Formula & Symmetry & Method & Remark & Result \\
\hline
film of Pd(001) on spinel-type ZnGa$_{2}$O$_{4}$(001) & - & ML-r2SCAN+rVV10 with HSE06 band edges & - & barrier height Φ$_{Bn}$ 1.6 eV \\
non-crystalline Ti$_{0.56}$Si$_{0.44}$O$_{1.405}$N$_{0.396}$ & - & ML-r2SCAN+rVV10 & a learned potential made the glass & E 117 GPa \\
Ti2Pd on Si(110), with segregated Ba & - & ML-r2SCAN with HSE06 band edges & this method failed a lab check & barrier height Φ$_{Bn}$ 0.3 eV \\
Cs$_{3}$Fr$_{2}$Cl$_{5}$F$_{20}$ & Iba2, #45 & ML-r²SCAN & - & electronic part of the relative permittivity (ε$_{el}$) 2.3 \\